Surrogate-model predictions

diamond, S(i) carrying total charge -2
functional: ML-estimated r2SCAN
activation energy for migration: 3.98 eV

tetragonal ZrO2, -5 state of the Sc_Zr-V_Zr pair
functional: surrogate r2SCAN
migration enthalpy: 2.82 eV

MgO [Fm-3m], Ge_Mg–V_Mg complex, q = 0, rock-salt
functional: ML-estimated r2SCAN
rate-limiting migration barrier: 2.59 eV

GeO2 [P42/mnm], Mo_i with charge +2, rutile
functional: surrogate r2SCAN
migration enthalpy: 1.81 eV

rutile TiO2, +3 state of the Sb interstitial
functional: ML-r2SCAN
kinetic barrier to long-range diffusion: 1.49 eV

Au, Pd_Au-V_Au pair, fcc
functional: ML-r2SCAN
long-range migration barrier: 0.93 eV

SiC [P63mc], migration of interstitial N, 4H, charge +2
functional: estimated r2SCAN
migration barrier: 2.15 eV

LaAlO3, interstitial In atoms carrying total charge +3, rhombohedral
functional: estimated r2SCAN
long-range migration barrier: 1.18 eV

GaP [F-43m], Cd_Ga–V_Ga complex in the -4 charge state, zinc-blende
functional: ML-estimated r2SCAN
hopping barrier for long-range diffusion: 2.11 eV

La2O3 [P-3m1], S hopping via vacancies, hexagonal, on O's site, paired with a vacancy of O, charge -2
functional: ML-predicted HSE06
migration barrier: 2.98 eV

Ag, vacancy-assisted La on Ag sites (with V_Ag), fcc
functional: surrogate r2SCAN
rate-limiting migration barrier: 0.98 eV

HfO2, interstitial Pd atom with charge +3, polar orthorhombic
functional: ML-r2SCAN
long-range migration barrier: 2.66 eV